Estimates for ideal, clean interfaces

crystal; functional; remark; work of separation [J/m²]
film of gold(001) on TiAl-ended Ti3AlC(001) (antiperovskite structure); ML-predicted r2SCAN+rVV10; this method has passed no lab check, and failed one on pairs that react; 3.18
P63/mmc La(0001) on P63/mmc Co(10-10); ML-predicted r2SCAN+rVV10; -; 3.49
Fm-3m nickel(111) grown on R3m cesium germanium iodide (11-20); ML-predicted r2SCAN+rVV10; this method failed a lab check: work of separation; 1.29
P6/mmm TiB2(10-12) on P4/nmm SrTiN2(001); ML-predicted r2SCAN+rVV10; this method failed a lab check: work of separation; 1.52
P6322 nickel nitride (10-11) grown on Cmcm indium vanadate (010); ML-predicted r2SCAN+rVV10; this method failed a lab check: work of separation; 1.64
Fm-3m indium monotelluride (111) grown on R-3m RbSmO2(10-14); ML-predicted r2SCAN+rVV10; this method failed a lab check: work of separation; 0.71
Pm-3m ZrRu(111) on Fd-3m ZrW2(111); ML-predicted r2SCAN+rVV10; -; 5.07
Fm-3m Co2FeSi(111) grown on Fm-3m Co2FeAl(110); ML-predicted r2SCAN+rVV10; -; 4.52
P3121 selenium(10-10) grown on R-3m calcium cyanamide (11-20); ML-predicted r2SCAN+rVV10; -; 0.38
Im-3m Mo(110) on R-3m YOF(01-12); ML-predicted r2SCAN+rVV10; this method failed a lab check: work of separation; 1.27
P4/mmm NbRu(101) grown on Pnma titanium monoboride (001); ML-predicted r2SCAN+rVV10; -; 4.65
Pm-3m cobalt aluminide (110) grown on P63/mmc vanadium aluminum carbide (0001); ML-predicted r2SCAN+rVV10; -; 4.99
film of ruthenium aluminide (110) on hafnium monosilicide (210) (FeB structure); ML-predicted r2SCAN+rVV10; this method has passed no lab check, and failed one on pairs that react; 3.85
P63/mmc osmium(10-10) grown on P63/mmc palladium monotelluride (0001); ML-predicted r2SCAN+rVV10; -; 3.35
Fm-3m diiridium phosphide (110) grown on I-42m V3S(110); ML-predicted r2SCAN+rVV10; -; 3.65
R-3c nickel carbide (01-12) grown on Fm-3m PtSn2(110); ML-predicted r2SCAN+rVV10; -; 2.89